Estimates, from a fitted model

ML-estimated formation enthalpy [eV/at.]
HfAg₈Se₆: -0.39
Cl3In: -1.4
MgF₅: -1.9
TlZnMoHO₅ (space group #62): -1.6
Rb₃CoBr₅: -1.6
CaGe₁₁: -0.10
In₃Au: -0.15
ZnPt₂: -0.40
SmIO: -3.0
ZrGa₂P₄I₂₂: -0.41
Al₂PdNi: -0.76
MgHg₂Te₃: -0.44
Mg0.82Bi0.09F2.18: -3.5
Ce₅Pt₄: -1.1
NaGdH₂O₃: -2.2
molybdenum trisulfide (MoS₃): -0.64